ML-r2SCAN+rVV10 predicts that a-Si0.46Zr0.23B0.17La0.14O0.774N0.714 (remark: a learned potential made the glass) has a density (d) of 4.05 g/cm^3.

ML-r2SCAN+rVV10 predicts that a-Ba32Te61Se7 (remark: a learned potential made the glass) has a density (d) of 5.44 g/cm^3.

ML-r2SCAN+rVV10 predicts that a-La35S41Se24 (remark: a learned potential made the glass) has a density (d) of 5.31 g/cm^3.

ML-r2SCAN meta-GGA gives Co50Fe19Ta15Nb16 metallic glass (remark: a learned potential made the glass) a density (d) of 10.39 g/cm^3.

ML-r2SCAN+rVV10 gives amorphous 71.3SnO2–8Ga2O3–13.8SiO2–6.9Ta2O5 (mol%) (remark: a learned potential made the glass) a density (d) of 6.11 g/cm^3.

ML-r2SCAN+rVV10 predicts that amorphous B51Si42Sr7 oxide (remark: a learned potential made the glass) has a density (d) of 2.26 g/cm^3.

ML-r2SCAN+rVV10 gives amorphous 47La2O3–35K2O–18P2O5 (mol%) (remark: a learned potential made the glass) a density (d) of 4.73 g/cm^3.

ML-r2SCAN+rVV10 gives amorphous 40.5Y2O3–24.8Al2O3–34.7CaO (mol%) (remark: a learned potential made the glass) a density (d) of 4.14 g/cm^3.

ML-r2SCAN meta-GGA predicts that Co50W15La35 metallic glass (remark: a learned potential made the glass) has a density (d) of 8.68 g/cm^3.

ML-r2SCAN+rVV10 gives a-Si0.92Al0.08O0.066N1.262 (remark: a learned potential made the glass) a density (d) of 3.04 g/cm^3.

ML-r2SCAN+rVV10 gives a-Ga11Ag6Se83 (remark: a learned potential made the glass) a density (d) of 4.71 g/cm^3.

ML-r2SCAN+rVV10 predicts that a-Ge8As8Ga3Si81 (remark: a learned potential made the glass) has a density (d) of 3.79 g/cm^3.

ML-r2SCAN+rVV10 gives amorphous 86.5TiO2–8.1Ta2O5–5.4GeO2 (mol%) (remark: a learned potential made the glass) a density (d) of 4.70 g/cm^3.

ML-r2SCAN+rVV10 gives a-Al0.46W0.44Sn0.1O0.78N0.953 (remark: a learned potential made the glass) a density (d) of 6.38 g/cm^3.

ML-r2SCAN+rVV10 gives amorphous Ti58Al23Ni13Te6 oxide (remark: a learned potential made the glass) a density (d) of 4.05 g/cm^3.

ML-r2SCAN+rVV10 predicts that a-Zr0.43Sc0.36La0.21O0.805N0.607 (remark: a learned potential made the glass) has a density (d) of 5.20 g/cm^3.